## Ba3CdRuO6 (space group P-1)
ML-r2SCAN results
remark: without LO-TO splitting
highest optical phonon frequency at Γ: 601 cm-1

## Rb6Ag5Sb2Se2S9 (space group P21/c)
ML-r2SCAN+rVV10 results
remark: without LO-TO splitting
highest optical phonon frequency at Γ: 379 cm-1

## SrInAlF6 (space group P3m1)
ML-r2SCAN results
remark: without LO-TO splitting
highest optical phonon frequency at Γ: 612 cm-1

## SrTi2Pt2 (space group I4/mmm)
ML-r2SCAN results
remark: without LO-TO splitting
highest optical phonon frequency at Γ: 275 cm-1

## BaCaTiF7 (space group P21/c)
ML-r2SCAN+U+rVV10 results
remark: without LO-TO splitting
highest optical phonon frequency at Γ: 570 cm-1

## MgSe (space group P3221)
ML-r2SCAN+rVV10 results
remark: without LO-TO splitting
highest optical phonon frequency at Γ: 342 cm-1

## Cs2CaIBr3 (space group Immm)
ML-r2SCAN+rVV10 results
remark: without LO-TO splitting
highest optical phonon frequency at Γ: 214 cm-1

## MgSb2S4 (space group C2/m)
ML-r2SCAN+rVV10 results
remark: without LO-TO splitting
highest optical phonon frequency at Γ: 355 cm-1

## ZrMoO5 (space group P212121)
ML-r2SCAN+rVV10 results
remark: without LO-TO splitting
highest optical phonon frequency at Γ: 995 cm-1

## HoPS4 (space group I41/acd)
ML-r2SCAN results
remark: without LO-TO splitting
highest optical phonon frequency at Γ: 604 cm-1

## Ca2AlWH6 (space group P21/c)
ML-r2SCAN+U results
remark: without LO-TO splitting
highest optical phonon frequency at Γ: 1702 cm-1

## SrIr (space group P63/mmc)
ML-r2SCAN+rVV10 results
remark: without LO-TO splitting
highest optical phonon frequency at Γ: 209 cm-1

## CsNiH3 (space group Pm-3m)
ML-r2SCAN+U results
remark: without LO-TO splitting
highest optical phonon frequency at Γ: 1351 cm-1

## NaBiGe2O6 (space group C2/c)
ML-r2SCAN results
remark: without LO-TO splitting
highest optical phonon frequency at Γ: 861 cm-1

## HfCo2Ge2 (space group I4/mmm)
ML-r2SCAN results
remark: without LO-TO splitting
highest optical phonon frequency at Γ: 328 cm-1

## Cd5InFe6B3O20 (space group Cmc21)
ML-r2SCAN results
remark: without LO-TO splitting
highest optical phonon frequency at Γ: 1134 cm-1

## NaLa3Lu2Ti2O12 (space group Pn-3)
ML-PBE0 results
remark: without LO-TO splitting
highest optical phonon frequency at Γ: 758 cm-1

## Ni3CaO6 (space group R-3)
ML-r2SCAN+U results
remark: without LO-TO splitting
highest optical phonon frequency at Γ: 681 cm-1

## YIr2B2C (space group I4/mmm)
ML-r2SCAN results
remark: without LO-TO splitting
highest optical phonon frequency at Γ: 1256 cm-1

## CdZn7S8 (space group F-43m)
ML-r2SCAN results
remark: without LO-TO splitting
highest optical phonon frequency at Γ: 332 cm-1

## GaPaV2O8 (space group Cmmm)
ML-r2SCAN+U results
remark: without LO-TO splitting
highest optical phonon frequency at Γ: 797 cm-1

## Fr2SeF6 (space group P3)
ML-r2SCAN0 results
remark: without LO-TO splitting
highest optical phonon frequency at Γ: 573 cm-1

## HfZrO4 (space group I-4m2)
ML-HSE06 results
remark: without LO-TO splitting
highest optical phonon frequency at Γ: 719 cm-1

## β-CuB4O7
ML-r2SCAN+U results
remark: without LO-TO splitting
highest optical phonon frequency at Γ: 1214 cm-1

## Ba(OCN)2 (space group C2/c)
ML-r2SCAN results
remark: without LO-TO splitting
highest optical phonon frequency at Γ: 1780 cm-1

## TlPO3 (space group Pnma)
ML-r2SCAN+rVV10 results
remark: without LO-TO splitting
highest optical phonon frequency at Γ: 1244 cm-1

## Sr2Ca4Cd3Cu3O12 (space group P-1)
ML-r2SCAN results
remark: without LO-TO splitting
highest optical phonon frequency at Γ: 597 cm-1

## Ac2O2(CN2) (space group P-3m1)
ML-r2SCAN results
remark: without LO-TO splitting
highest optical phonon frequency at Γ: 2094 cm-1

## Si4CS6 (space group F-43m)
ML-r2SCAN+rVV10 results
remark: without LO-TO splitting
highest optical phonon frequency at Γ: 721 cm-1

## KSF5 (space group Pnma)
ML-r2SCAN results
remark: without LO-TO splitting
highest optical phonon frequency at Γ: 780 cm-1

## CaBeRu2O6 (space group C2/c)
ML-r2SCAN+U results
remark: without LO-TO splitting
highest optical phonon frequency at Γ: 809 cm-1

## TlAl2F9 (space group P321)
ML-r2SCAN results
remark: without LO-TO splitting
highest optical phonon frequency at Γ: 690 cm-1